Machine-learning estimates for possibly hypothetical materials:

LaTiO3 in Pnma by ML-r2SCAN → mean sound speed 3.70 km/s
hexagonal NH₄MgBr₃ in No. 173 by ML-r2SCAN+rVV10 → mean sound speed 1.85 km/s
Mg2Sn8Pd15Au35 in I4/mcm by ML-r2SCAN → mean sound speed 1.58 km/s
ZrTaSi2Ge in Pmm2 by ML-r2SCAN → mean sound speed 3.99 km/s
hexagonal CuPb₂Se₃ in No. 193 by ML-r2SCAN → mean sound speed 1.71 km/s
cubic Ta₂IrGe in No. 216 by ML-r2SCAN → mean sound speed 2.02 km/s
hexagonal CuCa₂Se₃ in No. 193 by ML-r2SCAN → mean sound speed 2.37 km/s
orthorhombic BaAg₂Al₄ in No. 65 by ML-r2SCAN → mean sound speed 2.23 km/s
hexagonal K₁₄SnTe₃O₁₅ in No. 173 by ML-r2SCAN → mean sound speed 2.48 km/s
rhombohedral ZrTa(VO₄)₃ in No. 161 by ML-r2SCAN → mean sound speed 3.22 km/s
KRe3O6F10 in P-1 by ML-r2SCAN → mean sound speed 1.54 km/s
Cu2BiAuO4F2 in P-1 by ML-r2SCAN+rVV10 → mean sound speed 2.13 km/s
NaAlV3O8 in R-3m by ML-r2SCAN+U → mean sound speed 4.22 km/s
monoclinic ZnAl₆GeP₈ in No. 8 by ML-r2SCAN+rVV10 → mean sound speed 4.75 km/s
tetragonal Zr₂Pd₂Zn in No. 127 by ML-r2SCAN → mean sound speed 2.46 km/s
rhombohedral CaY₃Ni₈ in No. 160 by ML-r2SCAN → mean sound speed 2.82 km/s
monoclinic La₄CoAu₂ in No. 12 by ML-r2SCAN → mean sound speed 1.35 km/s
Ca2Pt4As2P in I-4m2 by ML-r2SCAN → mean sound speed 1.68 km/s
orthorhombic RbTmSiO₄ in No. 62 by ML-r2SCAN → mean sound speed 3.32 km/s
Ca2Rh5As2 in P4/mmm by ML-r2SCAN → mean sound speed 2.96 km/s
monoclinic Sm₂OS₂ in No. 14 by ML-r2SCAN → mean sound speed 2.96 km/s
Ti5Rh4Ga in P4/mmm by ML-r2SCAN → mean sound speed 3.01 km/s
Y2Ti3Ga2 in C2/m by ML-r2SCAN → mean sound speed 3.11 km/s
tetragonal Zr₅TaAg₄ in No. 123 by ML-r2SCAN → mean sound speed 2.15 km/s
rhombohedral GaTiN in No. 166 by ML-r2SCAN → mean sound speed 3.90 km/s
rhombohedral La₄Be₂H₁₀C₁₁O₁₁ in No. 167 by ML-r2SCAN → mean sound speed 2.79 km/s
hexagonal Ba₄Zn₃Sn₅ in No. 187 by ML-r2SCAN → mean sound speed 2.35 km/s
triclinic La₂CuCrO₆ in No. 2 by ML-r2SCAN+U → mean sound speed 3.30 km/s
cubic FeCo₂B₆ in No. 216 by ML-r2SCAN → mean sound speed 5.71 km/s
trigonal Mn₂ScS₆ in No. 164 by ML-r2SCAN+rVV10 → mean sound speed 2.94 km/s
monoclinic Y₂Zr₂Co₂Al₅ in No. 10 by ML-r2SCAN → mean sound speed 3.91 km/s
monoclinic C₂Li₆MnO₆ in No. 14 by ML-r2SCAN+U+rVV10 → mean sound speed 4.26 km/s